Formula & Symmetry & Method & Effective mass (holes) [m0] \\
\hline
C9H19NO7 & P1 & ML-r²SCAN+rVV10 & 10.0 \\
Zn2VO4 & Imma & ML-r²SCAN+U & 4.4 \\
Cu2ZrO5 & P21/c & ML-r2SCAN & 5.0 \\
Rb4Na9Te10As3S9 & C2/m & ML-r²SCAN+rVV10 & 1.12 \\
Al2Bi7O14 & P1 & ML-r²SCAN+rVV10 & 5.2 \\
Al7P5Se3 & P3m1 & ML-r²SCAN+rVV10 & 1.04 \\
Te8Mo3As4W6Se6 & P3m1 & ML-r²SCAN+rVV10 & 0.86 \\
RbMn2GaSeS7O2 & P1 & ML-r2SCAN & 6.0 \\